Approximate values from a learned model (not first-principles results).

| formula | space group | functional | ΔE_NH3* (r2SCAN) [eV] |
|---|---|---|---|
| La2Ag2Sn3Bi9Au9(11-20) surface | P63/mmc, hexagonal | ML-r2SCAN meta-GGA | -0.97 |